Estimates from a network trained on simulations for materials that may not exist.

Calculations on K3InAg8TeSe4 (P-4m2) with ML-DFT-r2SCAN yield a Drude plasma energy ħΩ_p of 1.54 eV.
With ML-DFT-r2SCAN, we obtain for trigonal LaZrNi2Ge2 (P-3m1) a Drude plasma energy ħΩ_p of 3.26 eV.